However they are worded, all statements below give machine-learned estimates of the named method's results, not calculations or measurements. Some random noise has been added.

Our surrogate HSE06 estimate of the pair stabilization energy (energy saved by combining two neutral defects into a neutral complex) for the nearest-neighbour pair of substitutional Sn on the Ge site and substitutional Ag on the Si site in SiGe, ordered as zinc blende (the real alloy is random) is -0.38 eV.
For a vacancy whose nearest neighbours include three Mg and one Ga in Ge, we find the surrogate HSE06 total association energy (energy released when the vacancy and all dopants come together, all species neutral) to be 3.7 eV.
Checked the surrogate HSE06 binding energy (neutral pair relative to its separate neutral parts, positive if bound) for the Be_Ge substitutional defect and Re at a site normally held by Ge side by side in SiGe and got -0.04 eV.
In the case of a pair of adjacent defects in germanium comprising Y on a host lattice site and an extra Al atom between lattice sites, the neutral-pair binding energy (positive when the pair is more stable than its separate neutral parts) from surrogate HSE06 is 3.4 eV.
The surrogate HSE06 data give the interstitial binding energy (relative to the existing neutral cluster and a distant neutral interstitial, positive if bound) for a vacancy whose nearest neighbours include one Sn in Si (Fd-3m) with a single Mn interstitial attached as about 2.38 eV.
Q: What is the surrogate HSE06 neutral complex binding energy for SiGe containing C at a site normally held by Si and Ni at an interstitial site as nearest neighbours? A: about 0.1 eV.
Surrogate HSE06 puts the neutral complex binding energy for a defect pair in germanium with substitutional Pt on the Ge site next to a single Ti atom replacing Ge at 1.34 eV.
[surrogate HSE06] The binding energy (cost of moving the two defects far apart, all species neutral) for the 1NN complex of a single Ba atom replacing Si with Sn substituting for Si in Si (Fd-3m) is about 0.3 eV.
For the Sr-on-Si substitution and an extra Li atom between lattice sites on neighbouring sites in silicon, surrogate HSE06 gives the neutral-pair binding energy as 1.65 eV.
Method: surrogate HSE06; property: neutral complex binding energy; structure: a single Ca atom replacing Si paired with one Ru atom in an interstitial position at nearest-neighbour distance in Si (Fd-3m); value: 2.5 eV.
Entry for Cl at an interstitial site in the first coordination shell of Ge at a site normally held by Si in silicon: surrogate HSE06 binding energy (energy released when two neutral defects form a neutral pair) = 0.43 eV.
Density functional theory with surrogate HSE06 puts the pair dissociation energy (energy needed to split the neutral pair into isolated neutral defects) for substitutional Cr paired with the Ni_Si substitutional defect at nearest-neighbour distance in Si at 1.06 eV.
Next is the P_Ge substitutional defect in the first coordination shell of a single vanadium atom replacing Ge in SiGe, ordered as zinc blende (the real alloy is random), where surrogate HSE06 puts the neutral-pair binding energy at 1.09 eV.
Question: For an interstitial Pd atom immediately neighbouring the Hf-on-Ge substitution in SiGe, ordered as zinc blende (the real alloy is random), what is the binding energy (energy released when two neutral defects form a neutral pair) in surrogate HSE06? Answer: about 2.42 eV.
What does surrogate HSE06 give for the binding energy of the added interstitial of one Sc atom in an interstitial position bound to the Sn3V complex in silicon (remark: all defects neutral)? 1.7 eV.
Next is the Mn_i defect and the In-on-Si substitution on neighbouring sites in SiGe, ordered as zinc blende (the real alloy is random), where surrogate HSE06 puts the neutral-state binding energy at 1.20 eV.
Surrogate HSE06 | Co at an interstitial site held at a dopant-vacancy complex of composition C4V in silicon | trapping energy (energy released when the neutral cluster binds one more neutral interstitial) | 1.4 eV
In this work, the pair binding strength (energy by which the neutral pair lies below its separate neutral constituents) for the 1NN complex of one Li atom in an interstitial position with W on the Si sublattice in SiGe, ordered as zinc blende (the real alloy is random) at the surrogate HSE06 level is about 1.78 eV.
